A fitted model's guesses for known or invented materials.

crystalline ZrYN₂ on an amorphous Al₂O₃ substrate; ML-r2SCAN meta-GGA (remark: a learned potential made the glass; this method failed a lab check); effective work function: 3.1 eV
crystalline Ti₃WC₄ on an amorphous HfSiO₄ substrate, interfacial oxygen 7 nm⁻²; ML-r2SCAN meta-GGA (remark: a learned potential made the glass; this method failed a lab check); effective work function: 4.3 eV
Ag3Ir on amorphous Al2O3 with 2 O/nm² between them; ML-r2SCAN meta-GGA (remark: a learned potential made the glass; this method failed a lab check); effective work function: 5.0 eV
Al₃Mn on an amorphous HfO₂ substrate; ML-r2SCAN meta-GGA (remark: a learned potential made the glass; this method failed a lab check); effective work function: 3.4 eV
NiNb on amorphous HfSiO4; ML-r2SCAN meta-GGA (remark: a learned potential made the glass; this method failed a lab check); effective work function: 4.2 eV
Nb₃Zn on an amorphous HfO₂ substrate; ML-r2SCAN meta-GGA (remark: a learned potential made the glass; this method failed a lab check); effective work function: 3.8 eV
largely disordered Cu3Ba on amorphous SiO2; ML-r2SCAN meta-GGA (remark: a learned potential made the glass; this method failed a lab check); effective work function: 2.9 eV
Co₃Ir on an amorphous ZrO₂ substrate, interfacial oxygen 2 nm⁻²; ML-r2SCAN meta-GGA (remark: a learned potential made the glass; this method failed a lab check); effective work function: 4.7 eV
NbY on amorphous ZrO2; ML-r2SCAN meta-GGA (remark: a learned potential made the glass; this method failed a lab check); effective work function: 3.6 eV
largely disordered Ag₃Ru on an amorphous HfO₂ substrate, interfacial oxygen 2 nm⁻²; ML-r2SCAN meta-GGA (remark: a learned potential made the glass; this method failed a lab check); effective work function: 5.0 eV
Bi₃Mn on an amorphous HfO₂ substrate; ML-r2SCAN meta-GGA (remark: a learned potential made the glass; this method failed a lab check); effective work function: 4.4 eV
Mo₃Ta on an amorphous SiO₂ substrate; ML-r2SCAN meta-GGA (remark: a learned potential made the glass; this method failed a lab check); effective work function: 4.0 eV
Y₃Ru on an amorphous ZrO₂ substrate, interfacial oxygen 7 nm⁻²; ML-r2SCAN meta-GGA (remark: a learned potential made the glass; this method failed a lab check); effective work function: 3.5 eV
crystalline HfYC2 on amorphous HfO2; ML-r2SCAN meta-GGA (remark: a learned potential made the glass; this method failed a lab check); effective work function: 3.5 eV
crystalline FeMo on an amorphous HfSiO₄ substrate, interfacial oxygen 7 nm⁻²; ML-r2SCAN meta-GGA (remark: a learned potential made the glass; this method failed a lab check); effective work function: 5.0 eV
BeZr on an amorphous ZrO₂ substrate; ML-r2SCAN meta-GGA (remark: a learned potential made the glass; this method failed a lab check); effective work function: 3.7 eV